Surrogate-model predictions

Task: estimate the estimated r2SCAN+rVV10 result for F-43m ScNiSb(110) with a Fm-3m Pd(111) overlayer (remark: this method failed a lab check: work of separation).
Answer: work of separation (WoS) 3.4 J/m²

Q: What does estimated r2SCAN+rVV10 give for Fm-3m TaC(100) on R-3m CuInO2(01-12) (remark: this method failed a lab check: work of separation)?
A: The work of separation (WoS) is 2 J/m².